The following values are all machine-learning estimates of the named functional's results, rather than calculations or measurements. Some random noise has been added.

For diamond-cubic Ge (Fd-3m) containing silver at an interstitial site attached to a vacancy decorated with three Ga on adjacent substitutional sites, the trapping energy (energy released when the neutral cluster binds one more neutral interstitial) at the ML-hybrid DFT (HSE06) level of theory is about 3.5 eV.
For a substitutional aluminum atom sitting between the Sc3Si5 film and the SiGe(110) surface (remark: an idealized interface), the segregation energy per atom (most stable interface position minus a position inside the semiconductor) at the ML-DFT (r2SCAN) level of theory is about -0.6 eV.
In ML-DFT (r2SCAN), the relaxed work of adhesion associated with the Nb(110)/TiO2-terminated BaTiO3(001) stack with nitrogen at 0.58 monolayer coverage between the layers (remark: not checked against measurements) is 2.00 J m⁻².
ML-hybrid DFT (HSE06) | an interstitial vanadium atom next to P substituting for Hf in m-hafnium(IV) oxide | pairing energy (neutral pair from neutral constituents, energy released on pairing) | about 3.8 eV
Next is B-terminated ZrB2(0001) coated with La(111), with chromium at a coverage of 0.57 ML at the boundary (remark: this method has passed no lab check, and failed one on pairs that react), where ML-r²SCAN+rVV10 puts the impurity-modified work of separation at about 4.9 J m⁻².
For a system consisting of the Au(111)/Co-terminated CoSi(111) interface after the addition of 7.0 atoms of hydrogen per square nanometre (remark: not checked against measurements), the ML-DFT (r2SCAN) relaxed work of separation (cost per unit area of detaching the film, with the impurity on the more favourable face) is 1.25 J m⁻².
The value we adopt for the ML-r²SCAN+rVV10 work of separation after relaxation of the interface between Rh(001) and ZrSiO4(101) containing 9.3 atoms of chlorine per square nanometre (remark: this method failed a lab check: a work of adhesion's change between two substrates) is 0.63 J m⁻².
In ML-hybrid DFT (HSE06), the binding energy (positive if they attract) (between neutral defects) associated with a $\mathrm{As_{Sb}}$-$\mathrm{Ge_{Ga}}$ pair in zinc-blende gallium(III) antimonide is 0.43 eV.
ML-hybrid DFT (HSE06) predicts the incremental binding energy (separate cluster and interstitial minus the combined complex, all neutral) for an interstitial carbon atom added to the Mg4V cluster in Si to be 2.20 eV.
The ML-DFT (r2SCAN) result for the best-site segregation energy of an interstitial niobium atom at the interface of K on Si(111) (remark: an idealized interface) is about -1.0 eV.
For Cr(110) deposited over phosphorus at 11.4 atoms per nm² on TaN-terminated ε-TaN-structured TaN(11-21) (remark: not checked against measurements), the ML-DFT (r2SCAN) interfacial work of separation is 1.9 J m⁻².
For the separation energy per unit area (after relaxation, impurity kept on the side that minimizes the energy) for a film of In(101) on ZnO(11-20) with 1 ML of boron at the interface (remark: not checked against measurements), the ML-DFT (r2SCAN) value is 0.69 J m⁻².
The ML-hybrid DFT (HSE06) prediction for the binding energy of the complex (neutral defects, energy released on pairing) of Bi on Si's site next to interstitial Ag in diamond cubic Si (Fd-3m) is about -0.45 eV.
Applied to B_Ge-Zn_Ge in diamond-cubic Ge, ML-hybrid DFT (HSE06) gives the complex binding energy (neutral pair from neutral constituents, positive = bound) as -0.33 eV.
ML-hybrid DFT (HSE06) predicts the Eb (neutral defects, energy released on pairing) for a Li–Mo defect pair (Li_Ga–Mo_i) in beta-Ga2O3 (C2/m, No. 12) to be 6.76 eV.
Next is the Nb(110)/Ta2C(01-11) interface after the addition of 10.3 boron atoms per square nanometre (remark: not checked against measurements), where ML-DFT (r2SCAN) puts the relaxed work of separation (impurity left on the energetically preferred surface) at 4.8 J m⁻².
